## Al3 Ca4 Ga7 Zn9 (Cmm2)
ML-r2SCAN meta-GGA results
reflectance (550 nm): 63 %

## Al3 Ga1 La1 (I4mm)
ML-r2SCAN meta-GGA results
reflectance (550 nm): 59 %

## Sc2NbGa (P4/mmm)
ML-r2SCAN meta-GGA results
reflectance (550 nm): 53 %

## Ca4 Ga11 Tb10 (I4/mmm)
ML-r2SCAN meta-GGA results
reflectance (550 nm): 56 %

## HoH3 (P-3c1)
ML-r2SCAN meta-GGA results
reflectance (550 nm): 26 %

## C4 Dy1 Ti3 (P4/mmm)
ML-r2SCAN meta-GGA results
reflectance (550 nm): 44 %

## SrK2Bi2 (P21/m)
ML-r²SCAN+rVV10 results
reflectance (550 nm): 33 %

## Tl3 Tm5 (P6₃/mcm)
ML-r2SCAN meta-GGA results
reflectance (550 nm): 52 %

## Cu1 Er2 Pt2 (C2/m)
ML-r2SCAN meta-GGA results
reflectance (550 nm): 49 %

## Al4 La3 Rh4 (Immm)
ML-r2SCAN meta-GGA results
reflectance (550 nm): 56 %

## La2Co3RhSb4 (P-4m2)
ML-r2SCAN meta-GGA results
reflectance (550 nm): 45 %

## Al2 B1 Ir2 Sr2 (C2/m)
ML-r2SCAN meta-GGA results
reflectance (550 nm): 40 %

## La2Mg4CuZn (Amm2)
ML-r2SCAN meta-GGA results
reflectance (550 nm): 68 %

## Al2 Mg1 Mn1 (I4/mmm)
ML-r2SCAN meta-GGA results
reflectance (550 nm): 63 %

## La4 Sc1 Se1 Te2 (R3̄m)
ML-r²SCAN+rVV10 results
reflectance (550 nm): 31 %

## Mg1 N3 Ti2 (Fddd)
ML-r2SCAN meta-GGA results
reflectance (550 nm): 23 %

## Zr12In9Ga3Ge4C6 (P4/mmm)
ML-r2SCAN meta-GGA results
reflectance (550 nm): 54 %

## Co9 Nb2 Ta1 (P4/mmm)
ML-r2SCAN meta-GGA results
reflectance (550 nm): 65 %

## Al1 Pt1 Rh1 Zn1 (Pmmm)
ML-r2SCAN meta-GGA results
reflectance (550 nm): 53 %

## Al1 Pd1 Sm1 (P6̄2m)
ML-r2SCAN meta-GGA results
reflectance (550 nm): 51 %

## BaIrZn2Ga (P4/mmm)
ML-r2SCAN meta-GGA results
reflectance (550 nm): 40 %

## PtAuS4 (C2/m)
ML-r²SCAN+rVV10 results
reflectance (550 nm): 46 %

## La4HfPSe2 (P2/m)
ML-r²SCAN+rVV10 results
reflectance (550 nm): 29 %

## AsP (R3m)
ML-r²SCAN+rVV10 results
reflectance (550 nm): 51 %